Surrogate-model predictions

estimated HSE06 predicts that interstitial Fe next to interstitial H in wurtzite GaN in P63mc (remark: shallow levels aren't counted) has a position of the +2/+1 level above the VBM of 1.78 eV.
ML-estimated HSE06 gives one Li atom in place of a host In atom paired with substitutional Ga on the In site at nearest-neighbour distance in bixbyite In2O3 in Ia-3 (remark: shallow levels aren't counted) a E(0/-1) − E_VBM of 1.08 eV.
estimated HSE06 predicts that a complex of niobium at an aluminum site and silicon at an aluminum site in θ-Al2O3 in C2/m (remark: shallow levels aren't counted) has a thermodynamic -1/-2 level above the valence band of 6.56 eV.
estimated hybrid DFT (HSE06) gives a pair made of vanadium on a lattice site and silicon on a lattice site in diamond-cubic germanium (remark: shallow levels aren't counted) a trap level E_t − E_v (+1/-1) of 0.4 eV.
ML-estimated HSE06 gives Ge on C's site next to Y on C's site in 4H-SiC (remark: shallow levels aren't counted) a transition level above valence band (+2/+1) of 0.77 eV.
estimated HSE06 gives substitutional Ga on the Al site next to one F atom in place of a host As atom in cubic AlAs (remark: shallow levels aren't counted) a (0/-2) level measured from the valence band maximum of 1.89 eV.
ML-HSE06 predicts that P on O's site next to interstitial Fe in monoclinic HfO2 (remark: shallow levels aren't counted) has a +5/+3 charge-state transition energy above the VBM of 1.91 eV.
ML-predicted HSE06 gives P substituting for S with one Sb atom in place of a host W atom as its nearest neighbour in 2H-WS2 in P63/mmc (remark: shallow levels aren't counted) a thermodynamic charge transition level (-1/-2) from the valence band of 0.84 eV.